Estimates, from a fitted model

# ML-estimated formation enthalpy [eV/atom]; ML-estimated elastic modulus E [GPa]
In<sub>0.17</sub>Ga<sub>0.83</sub>P: -0.49 123
Ag<sub>17</sub>Si<sub>4</sub>: 0.04 91
Ca(ReO<sub>4</sub>)<sub>2</sub>: -2.03 41.6
Br4MoS: -0.57 16.0
triberyllium diphosphide: -0.49 178
NbAl<sub>1.57</sub>Cu<sub>0.43</sub>: -0.47 261
NbAl0.87Cu1.13: -0.29 222
scandium triiodide: -1.40 23.5
AgH<sub>2</sub>N: 0.08 27.5
strontium monocarbide: -0.17 40.1
Ce0.3La0.7O1.885: -3.70 163
Ca<sub>3</sub>AlH<sub>6</sub>: -0.53 83
AlV2Ga18Co15: -0.33 202
Sr3LaRhO6: -2.82 148
Hf<sub>0.95</sub>Zr<sub>0.05</sub>Cl<sub>3.1</sub>: -1.98 28.7
CeCo2Ge: -0.55 121
LaMnAlO<sub>4</sub>: -3.22 186
La<sub>6</sub>GeTe<sub>10</sub>: -1.60 68
AlPd<sub>3</sub>: -0.67 170
SrY<sub>2</sub>CuO<sub>5</sub>: -3.08 171
SrMg(SiO<sub>3</sub>)<sub>2</sub>: -3.33 160
K<sub>2</sub>PtF<sub>4</sub>: -2.32 35.8
O<sub>5</sub>Ta<sub>6</sub>: -1.81 328
Sr(HO)<sub>2</sub>: -2.01 48.4